# Properties predicted by machine learning for known or invented materials

Calculations on orthorhombic BaCoSi2 [Pmmn] with ML-DFT-r2SCAN yield an interband ε2 (1 eV) of 19.4.
With ML-DFT-r2SCAN, we obtain for orthorhombic Bi2GaSn3 [Cmmm] an interband ε2 (1 eV) of 63.
With ML-DFT-r2SCAN, we obtain for Sc4AlSnC2 [P-6m2] an interband ε2 (1 eV) of 18.8.
Calculations on orthorhombic Zr12Ga2Bi7P [P212121] with ML-DFT-r2SCAN yield an interband ε2 (1 eV) of 30.3.
With ML-DFT-r2SCAN, we obtain for orthorhombic Y4Nb2In2Ni5Pd4 [Cmmm] an interband ε2 (1 eV) of 35.4.
Calculations on orthorhombic Sc3Rh [Immm] with ML-DFT-r2SCAN yield an interband ε2 (1 eV) of 28.0.
Calculations on cubic GaFe4P12 [Im-3] with ML-DFT-r2SCAN yield an interband ε2 (1 eV) of 5.41.
With ML-DFT-r2SCAN, we obtain for tetragonal Ba5PtSn2 [I4/mcm] an interband ε2 (1 eV) of 15.8.
Calculations on Nb7CrNi9Pt8W7 [Pmmm] with ML-DFT-r2SCAN yield an interband ε2 (1 eV) of 52.2.
Calculations on monoclinic Rh4Ru3Al [C2/m] with ML-DFT-r2SCAN yield an interband ε2 (1 eV) of 94.
Calculations on rhombohedral Y2CuZn16 [R3m] with ML-DFT-r2SCAN yield an interband ε2 (1 eV) of 42.1.
With ML-DFT-r2SCAN, we obtain for tetragonal AlZnCuPt [P422] an interband ε2 (1 eV) of 34.3.
Calculations on orthorhombic Sc6Rh5Sn [Immm] with ML-DFT-r2SCAN yield an interband ε2 (1 eV) of 36.1.
With ML-DFT-r2SCAN, we obtain for cubic Fe6Cd6O [Fd-3m] an interband ε2 (1 eV) of 35.0.
With ML-DFT-r2SCAN, we obtain for PaIr3 [P4/mmm] an interband ε2 (1 eV) of 30.6.
Calculations on hexagonal Ni6Sn2As [P-62m] with ML-DFT-r2SCAN yield an interband ε2 (1 eV) of 41.7.